Estimates, from a fitted model

ML-estimated bandgap [electron volts]
In₁.₆La₀.₄HgS₄ (indium lanthanum mercury sulfide): 1.79
KTiF6: 5.42
Na4CdAs2: 1.17
BaHgSnSe₄ (barium mercury tin selenide): 2.21
Na₀.₃Li₀.₇P₄N₇: 4.97
AgRe₀.₉₅Cl₀.₀₅O₄: 3.10
Al₀.₀₄Ga₀.₉₆N (aluminum gallium nitride): 3.42
Ca₃NiPdSe₆ (calcium nickel palladium selenide): 0.75
Na₂Ru₃HO₃N₃: 0.87
Cs₂PdBr₄ (cesium palladium bromide): 1.95
CsCdI₂Br: 3.37
TlBi₀.₇Pr₀.₃Te₃ (thallium bismuth praseodymium telluride): 0.30
Sr₂CeTaO₆ (strontium cerium tantalum oxide): 2.33
GeS0.93Se0.07: 1.57
Al0.5Fe0.5N: 1.36
Tb₀.₉₂Bi₀.₀₈Br (terbium bismuth bromide): 0.45
NiSn₂N₂O₂: 1.81
Cs₂KSbBr₆: 2.50
SrHfAl₂O₆ (strontium hafnium aluminum oxide): 6.54
LaPbClO₂: 3.57
C₃H₁₅Mo₃N₃O₄ (P-1, #2): 3.52
NbAg3S4: 2.44
BaAg₂NiPbF₁₀: 3.09
SiS1.41Se0.59 (P-3m1): 2.94